Q: What does ML-DFT-r2SCAN give for Ac6WO12 (space group No. 148)?
A: The bulk modulus is 119 GPa.

Task: estimate the ML-r2SCAN+D4 result for Li6YSb3 (space group No. 166).
Answer: shear modulus 33 GPa

Task: estimate the ML-DFT-r2SCAN result for Mn2HfO6 (space group No. 12) (remark: without LO-TO splitting).
Answer: highest zone-center phonon frequency 763 cm⁻¹

Task: estimate the ML-GW (G0W0@r2SCAN) result for ordered AgIn0.5Ga0.5O2 (space group No. 164).
Answer: predicted band gap 1.8 eV

Task: estimate the ML-r2SCAN+rVV10 with HSE06 band edges result for a vanadium atom occupying a Cu lattice site in emplectite (BiCuS2) (remark: further charges may be stable).
Answer: transition level above valence band (+1/0) 1.2 eV

Q: What does ML-DFT-r2SCAN give for a dilute solid solution of tin in Hf (space group No. 194)?
A: The heat of solution from its element is -0.8 eV.

Q: What does ML-DFT-r2SCAN give for ScCo2ZnSn (space group No. 123)?
A: The predicted band gap is 0.0 eV.

Task: estimate the ML-DFT-r2SCAN result for glassy Nb0.53Al0.27La0.2Ox (remark: a learned potential made the glass).
Answer: static dielectric constant 19

Q: What does ML-DFT-r2SCAN give for a neutral N vacancy in NaC2N3 (space group No. 14) (N-rich)?
A: The formation energy is 1.7 eV.

Q: What does ML-DFT-r2SCAN give for BaTc(PO4)2 (space group No. 12)?
A: The hole mass is 8 m_e.

Task: estimate the ML model of a learned potential result for amorphous Si39La31Y30 oxide.
Answer: density 4.6 g/cm³

Q: What does ML-DFT-r2SCAN give for an amorphous SiO2/HfO2 stack with an oxide layer whose cations are 50% beryllium and 50% ytterbium at a combined areal density of 10.9×10¹⁴ cm⁻² (remark: a learned potential made the glass; this method failed a lab check; the HfO2 is largely crystalline)?
A: The threshold shift is -0.14 V.